Estimated by a model fitted to DFT

wurtzite ZnO (space group P63mc), As diffusing interstitially, charge state -1 by surrogate r²SCAN -> migration barrier 1.07 eV
fluorite-type CaF2 (space group Fm-3m), S diffusing interstitially, charge state -2 by ML-r²SCAN -> migration barrier 0.87 eV
A-type La2O3, pair made of F in an interstitial position and Be on the La site by ML-HSE -> binding energy for neutral defects (positive if bound) 1.1 eV
BN (space group P63/mmc), Se migration by the vacancy mechanism, hexagonal, on N's site, paired with a vacancy of N, charge -2 by estimated HSE -> migration barrier 5.88 eV
cubic Sc2O3 (space group Ia-3), pair made of C in an interstitial position and W on the Sc site by estimated HSE (remark: shallow levels aren't counted) -> charge-state transition level (2+/+) referenced to the VBM 2.83 eV
beta-Si3N4, pair made of Zr on the Si site and Y on the Si site by ML-HSE -> binding energy for Y_Si (q = -1) + Zr_Si (q = -1) -> (Y_Si–Zr_Si) (q = -2) (positive if bound) -0.31 eV
α-GaN, pair made of Mn on the Ga site and Cl on the N site by ML-HSE -> binding energy for Cl_N (q = +2) + Mn_Ga (q = -1) -> (Cl_N–Mn_Ga) (q = +1) (positive if bound) 1.49 eV
monoclinic HfO2, pair made of Na in an interstitial position and a Hf vacancy defect by estimated HSE -> binding energy for Vac_Hf (q = 0) + Na_i (q = +1) -> (Vac_Hf–Na_i) (q = +1) (positive if bound) 1.93 eV
diamond (C), pair made of substitutional Sn and substitutional Mn by surrogate HSE -> binding energy for neutral defects (positive if bound) -0.01 eV
HfZrO4 (space group Pc), pair made of Si on the Hf site and Se on the O site, ordered arrangement of the alloy atoms by ML-predicted HSE (remark: shallow levels aren't counted) -> charge-state transition level (8+/6+) referenced to the VBM 0.58 eV
C-type Y2O3, pair made of Cu in an interstitial position and Sc on the Y site by ML-HSE (remark: shallow levels aren't counted) -> charge-state transition level (3+/2+) referenced to the VBM 0.45 eV
corundum (Al2O3), pair made of Ag on the Al site and Ag on the Al site by ML-HSE -> binding energy for Ag_Al (q = -1) + Ag_Al (q = -1) -> (Ag_Al–Ag_Al) (q = -2) (positive if bound) 0.34 eV
antiferrodistortive SrTiO3, pair made of Be in an interstitial position and Mn on the Sr site by ML-HSE (remark: shallow levels aren't counted) -> charge-state transition level (4+/3+) referenced to the VBM 0.52 eV
TiO2 (space group P42/mnm), P migration by the interstitial mechanism, rutile, charge -1 by ML-predicted HSE -> migration barrier 1.26 eV
c-Si, pair made of O in an interstitial position and Cl in an interstitial position by estimated HSE -> binding energy for neutral defects (positive if bound) 0.65 eV
zircon-type ZrSiO4 (space group I41/amd), vanadium diffusing interstitially, charge state +2 by estimated r²SCAN -> migration barrier 0.98 eV